Machine-learning estimates, not calculations

compound & symmetry & system & method & result \\
\hline
tetragonal SrTiO3 & - & nearest-neighbour pair of an interstitial Li atom and one Re atom in place of a host Sr atom & ML-predicted HSE06 & complex binding energy, Re_Sr(+1) + Li_i(+1) → Re_Sr–Li_i(+2) 0.19 eV \\
2H-MoS2 & - & nearest-neighbor pair of a Li_i interstitial and Sn replacing a Mo atom & ML-predicted HSE06 & binding energy of the 0 complex 0.49 eV \\
alpha-Al2O3 & R-3c & 1NN complex of the Y-on-Al substitution with Sr at a site normally held by Al & surrogate HSE06 & binding energy (attraction positive) for Sr_Al(0) + Y_Al(0) → Sr_Al–Y_Al(0) 0.31 eV \\
hexagonal La2O3 & - & nearest-neighbour pair of Y on the La sublattice and the Ni interstitial & ML-predicted HSE06 & binding energy (positive if they attract) (Y_La(0) + Ni_i(+2) → Y_La–Ni_i(+2)) 0.31 eV \\
crystalline InGaZnO4, with Ga and Zn ordered in rows & - & B substituting for In and the Ca-on-Ga substitution side by side & estimated HSE06 & energy gain upon B_In(+1) + Ca_Ga(+1) → B_In–Ca_Ga(+2) 0.83 eV \\
beta-Si3N4 & - & missing N atom paired with a Mn atom at an interstitial site & ML-estimated HSE06 & binding energy for E_F pinned at the conduction band's bottom 1.98 eV \\
C & Fd-3m & nearest-neighbor pair of Si in place of one C atom and Sc at a C site & surrogate HSE06 & binding energy for all-neutral constituents -0.48 eV \\
monoclinic HfO2 & P21/c & B on Hf's site next to interstitial O & ML-estimated HSE06 & binding energy (positive if they attract) (Fermi level at the conduction band's bottom) -0.24 eV \\
orthorhombic Si2N2O & - & F_O-La_Si complex & estimated HSE06 & neutral-state association energy 5.17 eV \\
ZnTe & F-43m & Si occupying one Zn site with the P-on-Te substitution as its nearest neighbour & ML-estimated HSE06 & E_B (neutral) 1.68 eV \\
4H-silicon carbide & - & zinc at the carbon position next to vanadium at the silicon position & estimated HSE06 & binding energy E_b for E_F = E_v + E_g/2 (> 0 is attractive) 1.7 eV \\
wurtzite GaN & P63mc & C on N's site next to interstitial F & ML-HSE06 & binding energy with pair and constituents neutral 1.78 eV \\
wurtzite BeO & P63mc & complex of N at an O site and a Si_Be substitution & ML-estimated HSE06 & pair binding energy for a Fermi level at mid-gap 2.86 eV \\
ZB GaAs & - & Y replacing a Ga atom beside Sc at a Ga site & ML-estimated HSE06 & binding energy (positive if they attract) (between neutral defects) -0.01 eV \\
cuprite Cu2O & - & S-on-O substitution with a single Li atom replacing Cu as its nearest neighbour & ML-predicted HSE06 & fixed-charge binding energy for Li_Cu(0) + S_O(0) → Li_Cu–S_O(0) -0.12 eV \\
anatase TiO2 & I41/amd & Mg occupying one Ti site with the Si-on-Ti substitution as its nearest neighbour & estimated HSE06 & binding energy (positive if they attract) (Mg_Ti(0) + Si_Ti(0) → Mg_Ti–Si_Ti(0)) 0.6 eV \\
Hf0.5Zr0.5O2 in hafnia's polar orthorhombic form, with Hf and Zr in alternate (001) planes & - & missing oxygen atom paired with an extra, interstitial beryllium atom & surrogate HSE06 & energy lowering upon pairing, v_O(+2) + Be_i(+2) → v_O–Be_i(+4) -0.33 eV \\
cubic Y2O3 & Ia-3 & single La atom replacing Y paired with an interstitial F atom at nearest-neighbour distance & estimated HSE06 & binding energy with the Fermi level at the conduction band's bottom 0.15 eV \\
alpha-quartz SiO2 & P3221 & complex of Sn at a Si site and Sr in place of one Si atom & ML-estimated HSE06 & binding energy (positive if they attract) (Sn_Si(0) + Sr_Si(-1) → Sn_Si–Sr_Si(-1)) 0.36 eV \\
w-AlN & - & nearest-neighbour configuration of Se at a site normally held by N and As occupying one N site & ML-HSE06 & binding energy (positive if they attract) (As_N(+1) + Se_N(+1) → As_N–Se_N(+2)) -0.14 eV \\
In0.5Ga0.5As, with In and Ga in alternate (001) planes (the real alloy is mostly random) & - & Zn in place of one In atom beside P replacing an In atom & estimated HSE06 & binding energy of the +1 complex 0.51 eV \\
B1 MgO & - & Hf_Mg substitution next to nitrogen replacing an oxygen atom & ML-HSE06 & complex binding energy for total charge -1 0.51 eV \\
zinc-blende BAs & - & complex of a single Ta atom replacing B and the As monovacancy at nearest-neighbour separation & ML-HSE06 & binding energy of the -1 complex 2.86 eV \\
diamond cubic Si & - & interstitial O beside Ag substituting for Si & ML-estimated HSE06 & energy lowering upon pairing, Ag_Si(-1) + O_i(0) → Ag_Si–O_i(-1) 0.5 eV \\
beta-Ga2O3 & - & Ge_Ga-Na_Ga pair & estimated HSE06 & binding energy for Ge_Ga(+1) + Na_Ga(0) → Ge_Ga–Na_Ga(+1) 0.31 eV \\
BN & F-43m & first-neighbour pair formed by one Li atom in an interstitial position and substitutional Zn on the B site & ML-HSE06 & defect-pair binding energy for Zn_B(0) + Li_i(+1) → Zn_B–Li_i(+1) 0.68 eV \\
zinc-blende ZnS & - & complex of substitutional Si on the S sublattice and a Ni_i interstitial & estimated HSE06 & complex binding energy for total charge -2 0.6 eV \\
cubic InP & F-43m & nearest-neighbour pair of the Mn-on-In substitution and substitutional O on the P site & estimated HSE06 & binding energy (positive if they attract) (between neutral defects) 1.44 eV \\
monoclinic ZrO2 & - & nearest-neighbor pair of gallium replacing a zirconium atom and a Ba_Zr substitution & ML-estimated HSE06 & neutral complex dissociation energy 1.72 eV \\
germanium & - & complex of In on the Ge sublattice and Zn at a site normally held by Ge at nearest-neighbour separation & ML-predicted HSE06 & complex binding energy for total charge -1 0.06 eV \\
2H-WS2 & P63/mmc & nearest-neighbour pair of the O_S substitutional defect and one In atom in place of a host W atom & ML-HSE06 & pair binding energy (In_W(-2) + O_S(0) → In_W–O_S(-2)) 0.35 eV \\
zinc-blende GaP & F-43m & single Si atom replacing Ga immediately neighbouring substitutional Cl on the P site & surrogate HSE06 & binding energy (positive if they attract) (Cl_P(0) + Si_Ga(+1) + 2 e⁻ → Cl_P–Si_Ga(-1)) 0.61 eV \\